Rough figures, taken from calculations and perturbed at random

With approximate HSE06, we obtain for Lu on the Hf sublattice directly beside a single Sc atom replacing Hf in monoclinic HfO2 (remark: the host may rearrange around Lu_Hf–Sc_Hf(+1)) a ε(+1/0) − E_V of 0.59 eV.
Calculations on magnesium substituting for hafnium next to silicon in place of one hafnium atom in Hf0.5Zr0.5O2 in hafnia's polar orthorhombic form, with Hf and Zr in alternate (001) planes with approximate HSE06 (remark: the host may rearrange around Mg_Hf–Si_Hf(0)) yield a position of the 0/-2 level above the VBM of 1.57 eV.